Estimated by a model fitted to DFT

{"compound": "Pm-3m YbIn(110) on Cmcm TiSi2(010)", "method": "surrogate r²SCAN+rVV10", "interface separation energy [J m⁻²]": 2.39}
{"compound": "AgI (110) with a cubic ZrO2 (110) overlayer", "method": "surrogate r²SCAN+rVV10", "interface separation energy [J m⁻²]": 0.63}
{"compound": "R-3m MoB2(10-11) on I41/amd Sn(110)", "method": "surrogate r²SCAN+rVV10", "interface separation energy [J m⁻²]": 2.67}
{"compound": "P63/mmc Ti2GaC(0001) on I4/mcm Ni2B(110)", "method": "surrogate r²SCAN+rVV10", "interface separation energy [J m⁻²]": 4.9}